Formula & Theory & Remark & Interfacial cleavage energy [J m⁻²] \\
\hline
CaCO₃(101̄4)–Co(0001) interface & ML-r2SCAN+rVV10 & this method failed a lab check & 0.71 \\
NbSi₂(112̄1)–Pd(111) interface & ML-r2SCAN+rVV10 & this method failed a lab check & 4.44 \\
TiSi(001)–W(110) interface & ML-r2SCAN+rVV10 & this method failed a lab check & 4.32 \\
Si₂N₂O(110)–Ir(001) interface & ML-r2SCAN+rVV10 & this method failed a lab check & 2.47 \\
ZrO2-terminated BaZrO₃(001)–Ga(010) interface & ML-r2SCAN+rVV10 & this method failed a lab check & 0.93 \\
BaO-terminated BaZrO₃(001)–Ir(111) interface & ML-r2SCAN+rVV10 & this method failed a lab check & 0.85 \\
Rh(001) on La2SiO5(−101) (X1 oxyorthosilicate structure) & ML-r2SCAN+rVV10 & this method failed a lab check & 1.38 \\
Ti-terminated Ti₅Si₃(101̄1)–TiN(001) interface & ML-r2SCAN+rVV10 & this method failed a lab check & 2.15 \\
K(110) on WO2(100) (tugarinovite structure) & ML-r2SCAN+rVV10 & this method failed a lab check & 1.16 \\
Co(0001) on TiSi(001) (FeB structure) & ML-r2SCAN+rVV10 & this method failed a lab check & 3.67 \\
YVO₄(100)–TiN(001) interface & ML-r2SCAN+rVV10 & this method failed a lab check & 0.93 \\
MoB₂(011̄2)–Re(0001) interface & ML-r2SCAN+rVV10 & this method failed a lab check & 4.33 \\
LaGaO₃(010)–Li(110) interface & ML-r2SCAN+rVV10 & this method failed a lab check & 2.83 \\
Al-terminated V₂AlC(0001)–Cr(110) interface & ML-r2SCAN+rVV10 & this method failed a lab check & 3.84 \\
CuAu(101) on IrO2(101) (rutile structure) & ML-r2SCAN+rVV10 & this method failed a lab check & 1.87 \\
ZrN(110)–NiAl(110) interface & ML-r2SCAN+rVV10 & this method failed a lab check & 2.90 \\
K(110) on B-ended NbB2(0001) (aluminium diboride structure) & ML-r2SCAN+rVV10 & this method failed a lab check & 1.72 \\
MoSi₂(001)–Sc(0001) interface & ML-r2SCAN+rVV10 & this method failed a lab check & 4.04 \\
LiCl(001)–Pb(111) interface & ML-r2SCAN+rVV10 & this method failed a lab check & 0.24 \\
Na₂O(110)–CuPd(110) interface & ML-r2SCAN+rVV10 & this method failed a lab check & 1.23 \\
WO₂(100)–Cd(0001) interface & ML-r2SCAN+rVV10 & this method failed a lab check & 0.89 \\
VN(001)–Ti(0001) interface & ML-r2SCAN+rVV10 & this method failed a lab check & 3.72 \\
CaMoO₄(112)–Sb(0001) interface & ML-r2SCAN+rVV10 & this method failed a lab check & 0.30 \\
CuPd(110) on TeO2(100) (paratellurite structure) & ML-r2SCAN+rVV10 & this method failed a lab check & 0.79 \\
Ga(010) on YAlO3(100) (orthorhombic perovskite structure) & ML-r2SCAN+rVV10 & this method failed a lab check & 1.06 \\
Cu(111) on CdF2(111) (fluorite structure) & ML-r2SCAN+rVV10 & this method failed a lab check & 0.78 \\
BaO(110)–Tl(0001) interface & ML-r2SCAN+rVV10 & this method failed a lab check & 0.80 \\
corundum-structured In₂O₃(011̄2)–TiAl(101) interface & ML-r2SCAN+rVV10 & this method failed a lab check & 3.13 \\
TiN(001) on PtSi(011) (MnP structure) & ML-r2SCAN+rVV10 & this method failed a lab check & 1.62 \\
TaN-terminated ε-TaN-structured TaN(0001)–Pb(111) interface & ML-r2SCAN+rVV10 & this method failed a lab check & 1.13 \\
Hf-terminated HfB₂(0001)–Pt(001) interface & ML-r2SCAN+rVV10 & this method failed a lab check & 6.35 \\
SnO(001)–Rh(001) interface & ML-r2SCAN+rVV10 & this method failed a lab check & 2.54 \\